| Crystal | Functional | Free energy of solute segregation to grain boundaries [eV] |
|---|---|---|
| Ta in Rh at 800 K | ML-r²SCAN | -0.18 |